Estimates for ideal, clean interfaces

{"formula": "yttrium phosphate (110) deposited on Ba₃In₂O₆(001)", "xc": "ML-r2SCAN+rVV10", "interfacial work of separation [J/m²]": 0.7}
{"formula": "yttrium dihydride (110) deposited on FeAl₆(100)", "xc": "ML-r2SCAN+rVV10", "interfacial work of separation [J/m²]": 1.9}
{"formula": "P63/mmc YSF(10-10) on P4/nmm ThOTe(001)", "xc": "ML-r2SCAN+rVV10", "interfacial work of separation [J/m²]": 0.3}
{"formula": "platinum(100) deposited on silicon ditelluride (011̄1)", "xc": "ML-r2SCAN+rVV10", "interfacial work of separation [J/m²]": 2.9}
{"formula": "dihafnium silicide (101) deposited on ThNi₂(101̄1)", "xc": "ML-r2SCAN+rVV10", "interfacial work of separation [J/m²]": 3.4}
{"formula": "CuBS₂(101) deposited on potassium auride oxide (110)", "xc": "ML-r2SCAN+rVV10", "interfacial work of separation [J/m²]": 0.6}
{"formula": "YPt₃(100) deposited on sodium(110)", "xc": "ML-r2SCAN+rVV10", "interfacial work of separation [J/m²]": 2}
{"formula": "Im-3m Li(110) on Pm-3n Nb3Au(111)", "xc": "ML-r2SCAN+rVV10", "interfacial work of separation [J/m²]": 2.2}